1. Pb$_{0.5}$Sr$_{0.5}$SnO$_3$–LaSc$_{0.75}$Lu$_{0.25}$O$_3$ heterointerface grown on Sr$_{0.5}$Pb$_{0.5}$Zr$_{0.5}$Ti$_{0.5}$O$_3$(001): an ML model of a dielectric-dependent hybrid+SOC (remark: this method failed a lab check) hole barrier from the first layer into the second 0.16 eV
2. (10-11) trigonal Nb$_2$SnW$_{32}$ surface (space group P-3m1): ML-DFT-r2SCAN work function 4.27 eV
3. (10-11) trigonal Zr$_2$LaC$_3$ surface (space group P-3m1): ML-DFT-r2SCAN work function 2.67 eV
4. SrTiO3/La0.5Y0.5ScO3 on PbHf0.25Ti0.75O3(001): an ML model of a dielectric-dependent hybrid+SOC (remark: this method failed a lab check) electron barrier from the first layer into the second 2.65 eV
5. Sn(100) on Nb$_2$C(01−11): ML-r²SCAN+rVV10 (remark: this method failed a lab check) work of separation 2.36 J/m²
6. triclinic C$_9$H$_7$BrCuP$_3$O$_2$ (space group P-1): ML-DFT-HSE06 predicted band gap 3.26 eV
7. tetragonal BaPt$_2$Al$_9$ (space group I4$_1$/amd): ML-DFT-r2SCAN plasma frequency 3.19 eV
8. Ta$_2$O$_5$(110)/BaMoO$_4$(001): ML-r²SCAN+rVV10 with HSE06 band edges valence offset (film less substrate) 1.20 eV
9. TiW2Tc (space group Pmma), (001) surface: ML-DFT-r2SCAN work function 4.65 eV
10. monoclinic SrPd$_2$Se$_4$ (space group P2$_1$/m): ML-DFT-HSE06 predicted band gap 1.14 eV
11. (110) cubic Ba$_2$FeNbO$_6$ surface (space group Fm-3m), from the bulk band edges: ML-r²SCAN+U ionization potential 6.43 eV
12. β-Al1.25In0.5Ga0.25O3/β-Al1.5Ga0.5O3 on β-Ga2O3(−201): an ML model of a dielectric-dependent hybrid+SOC (remark: this method failed a lab check) hole barrier from the first layer into the second 0.48 eV
13. amorphous Fe$_{69}$Cr$_{23}$Nb$_8$ alloy: ML-DFT-r2SCAN (remark: a learned potential made the glass; the modulus is about 15% above a fully relaxed glass's) Young's modulus 134 GPa
14. (10-1) monoclinic CuAuSe$_4$ surface (space group P2/c): ML-r²SCAN+rVV10 work function 5.41 eV
15. tetragonal LaSi$_2$PtRhPb (space group P4/nmm): ML-DFT-r2SCAN formation energy -0.91 eV per atom
16. monoclinic Ta$_2$Se$_3$ (space group P2$_1$/m): ML-r²SCAN, from the Fermi surface mean plasma frequency 1.95 eV
17. tetragonal CdGeAs$_2$ (space group I-42d), arsenic antisite on the germanium site: ML-DD-RSH-CAM (remark: further charges may be stable) transition level above valence band (+1/0) 0.57 eV
18. orthorhombic Y$_3$Ir$_2$Ga$_9$ (space group Pmmm): ML-r²SCAN+rVV10 predicted band gap 0.00 eV
19. FrBaOsF8 (space group P21/c): ML-DFT-r2SCAN shear modulus 12.6 GPa
20. (010) orthorhombic MnFeOs surface (space group Cmcm): ML-DFT-r2SCAN work function 4.63 eV
21. film of SrTl(110) on SiC$_2$N$_4$(111): ML-r²SCAN+rVV10 (remark: this method failed a lab check) work of separation 1.39 J/m²
22. trigonal Zn$_3$In$_2$Se$_6$ (space group P3m1): ML-r²SCAN+rVV10 (remark: without LO-TO splitting) highest zone-center phonon frequency 262 cm⁻¹
23. kesterite AgCuZnSnSe$_4$, substitutional oxygen impurity at the selenium site, in the growth that favours it most: ML-r²SCAN+rVV10 with HSE06 band edges (remark: further charges may be stable) formation energy with Fermi level in mid gap 1.18 eV
24. AgCl(110)/ZnSnP$_2$(101): ML-r²SCAN+rVV10 with HSE06 band edges valence offset (film less substrate) -0.96 eV